Estimated by a model fitted to DFT

zinc-blende GaAs, nearest-neighbor pair of interstitial carbon and yttrium substituting for gallium by estimated HSE06 => pair binding energy at total charge +2 0.4 eV
monoclinic HfO2 (P21/c), P-on-Hf substitution next to one C atom in place of a host O atom by ML-predicted HSE06 => binding energy in the neutral charge state 3.72 eV
diamond cubic Si (Fd-3m), O_Si-Te_Si pair by ML-HSE06 => association energy for O_Si(0) + Te_Si(+1) → O_Si–Te_Si(+1) 2.38 eV
4H-SiC (P63mc), Sb atom occupying a Si site beside a Ge_Si substitution by ML-HSE06 => binding energy in the neutral charge state -0.07 eV